Estimated by a model fitted to DFT

compound; symmetry; system; theory; result
ZrO2; P21/c; Se_O–V_O complex in charge state 0, monoclinic; ML-predicted r2SCAN; migration barrier 2.78 eV
Al2O3; -; 0 state of interstitially diffusing Mg, corundum; ML-estimated r2SCAN; migration energy 1.79 eV